Approximate values from a learned model for materials that may not exist.

crystal & space group & case & functional & remark & (+/0) CTL above the VBM [eV] \\
\hline
W$_{2}$Am$_{3}$La$_{9}$O$_{24}$ & P2$_{1}$ & Ce$_{\mathrm{Am}}$ & ML-HSE06 & further charges may be stable & 1.73 \\
Al$_{2}$InAs$_{3}$ & Cc & As$_{\mathrm{In}}$ & ML-DD-RSH-CAM & further charges may be stable & 1.04 \\
CuY$_{3}$O$_{6}$ & P$\bar{1}$ & Zr$_{\mathrm{Y}}$ & ML-HSE06 & further charges may be stable & 1.33 \\
Zr$_{2}$AlMnO$_{5}$N & P31m & Si$_{\mathrm{Al}}$ & ML-r2SCAN with HSE06 band edges & further charges may be stable & 3.15 \\
K2Dy2LuBiSe7 & P21 & interstitial Lu & ML-r2SCAN+rVV10 with HSE06 band edges & further charges may be stable; 4f levels left out & 2.11 \\
inverse spinel SnZn$_{2}$O$_{4}$ & P4$_{1}$22 & H$_{\mathrm{i}}$ & ML-r2SCAN with HSE06 band edges & further charges may be stable & 3.25 \\
GaLa$_{3}$O$_{6}$ & Cmc2$_{1}$ & V$_{\mathrm{La}}$ & ML-r2SCAN with HSE06 band edges & further charges may be stable & 1.17 \\
LiKTe & Pnma & Ba$_{\mathrm{K}}$ & ML-HSE06 & further charges may be stable & 3.12 \\